ML-r2SCAN gives CsFe4As2 (space group R-3m) a predicted band gap of 0.00 eV.
ML-r2SCAN predicts that the (010) facet of Li₂Eu₅O₈ (space group C2/m, No. 12) has a specific surface energy of 0.99 J/m².
ML-r2SCAN+rVV10 predicts that BaCa₂As₂ (space group P3̄m1, No. 164) (absolute temperature 300 K) has an isotope-pure lattice thermal conductivity (LTC) of 3.8 W/mK.
ML-r2SCAN predicts that Sr₂Pd₄AgSb₃ (space group P4̄m2, No. 115) has an unscreened plasma frequency of 4.16 eV.
an ML model of a learned potential gives glassy As₅₃Se₃₅Te₁₂ a density ρ of 4.53 g/cm^3.
ML-r2SCAN predicts that the (0001) surface of Ta14Si5Sn8Os14S7 (space group R3m) has an IP of 4.67 eV.
ML-r2SCAN gives C₁₁H₁₁NO₄ (space group P2₁, No. 4) (absolute temperature 300 K) an isotope-pure lattice thermal conductivity (LTC) of 1.38 W/mK.
ML-r2SCAN gives Li₄AlSbO₆ (space group C2, No. 5) a hole effective mass of 2.78 m_e.
ML-r2SCAN+rVV10 gives the (010) facet of Ti₂Pb₃WO₁₀ (space group Cmc2₁, No. 36) (from the bulk band edges) an IP of 6.21 eV.
ML-r2SCAN+rVV10 predicts that Sr₂SBr₂ (space group R3̄m, No. 166) (temperature: 300) has a directionally averaged lattice thermal conductivity κl at 300 K for a monoisotopic composition (Peierls–Boltzmann equation, r2SCAN) of 3.03 W/mK.
ML-RPBE gives the (0001) surface of Ga5Br (space group P-3m1) a ΔE_ads(CH₃) at the RPBE level of 1.18 eV.
ML-r2SCAN gives the amorphous HfO₂–Ga₃Pd interface (remark: a learned potential made the glass) an unrelaxed W_sep of 0.77 J/m².
ML-r2SCAN+rVV10 gives Sc₃Cu₃Sb₆WS₁₉ (space group Cc, No. 9) a hole effective mass of 2.81 m_e.
ML-r2SCAN, quasi-harmonic to first order gives Ti4VB2S2 (space group P-6m2) an average linear CTE at 300 K (r2SCAN) of 7.7 ppm/°C.
ML-r2SCAN gives Mn₂RuSn (space group Pmmn, No. 59) a formation energy of -0.13 eV per atom.
ML-r2SCAN predicts that Y₇Co₇Ge₈ (space group P2₁/m, No. 11) has a bulk modulus K of 97 GPa.
ML-r2SCAN predicts that CuAsO₃F (space group P1̄, No. 2) (absolute temperature 300 K) has an isotope-pure lattice thermal conductivity (LTC) of 5.0 W/mK.
ML-HSE06 gives Cs₄HBr₂Cl (space group P2/m, No. 10) a predicted band gap of 4.30 eV.
ML-GW (G₀W₀@r2SCAN) gives Cs₄CdSb₂ (space group R3̄m, No. 166) a predicted band gap of 1.84 eV.
ML-r2SCAN with HSE06 band edges predicts that the Cu self-interstitial in Al₂CuSiPO₈ (space group P4mm, No. 99) (remark: further charges may be stable) has a (0/+1) thermodynamic transition level above the valence band edge of 2.99 eV.
ML-HSE06 with spin-orbit coupling where it matters, over all directions gives K3P6N11 (space group P4132) an electron band mass of 0.61 m_e.
ML-r2SCAN+rVV10 predicts that glassy SiO₂–Al₂O₃ (75 mol% SiO₂, 25 mol% Al₂O₃) (remark: a learned potential made the glass) has a density ρ of 2.45 g/cm^3.
ML-r2SCAN+rVV10 with HSE06 band edges predicts that 1L GaS in contact with Zn(101̄0) (remark: this method failed a lab check) has a barrier height ΦBn of 0.74 eV.
ML-r2SCAN+rVV10 predicts that Mg₂SiTe₄ (space group I4̄2m, No. 121) has an electron band mass of 0.66 m_e.
ML-HSE06 + spin-orbit coupling gives an Al₀.₇₅Ga₀.₂₅As₀.₆₂₅Sb₀.₃₇₅/In₀.₈₁₂₅Ga₀.₁₈₇₅As₀.₇₅Sb₀.₂₅ heterostructure grown on InP(001) (remark: this method failed a lab check) a CBM of the second layer relative to the first layer of -0.98 eV.
ML-HSE06 gives glassy Se₅₄S₂₀Si₁₆Sb₁₀ (remark: a learned potential made the glass) a predicted bandgap without tail states of 2.40 eV.
ML-r2SCAN with HSE06 band edges predicts that O-site As in Y₂O₃ (yttria) (space group Ia3̄, No. 206) (at the defect's most favorable μ limit) (remark: further charges may be stable) has a formation energy for EF in the middle of the band gap of 3.52 eV.
ML-OFR2 gives ScMgIr₂ (space group R3̄m, No. 166) a formation energy of -0.65 eV per atom.
ML-r2SCAN+rVV10 with HSE06 band edges gives Fd-3m TiW(110) [bcc (110)] on R-3m RbLuS2(0001) (remark: this method failed a lab check) a barrier height ΦBn of 2.94 eV.
ML-r2SCAN predicts that a neutral Bi vacancy in Bi2TaO6 (space group C2/m) (Bi-rich) has an E_form of 5.23 eV.
ML-r2SCAN+rVV10 predicts that 1L WSi₂N₄ in contact with Pb(110) has an unrelaxed work of adhesion of 0.29 J/m².
ML-HSE06 predicts that MnAc2S4 (space group P-3m1) has a predicted band gap of 2.72 eV.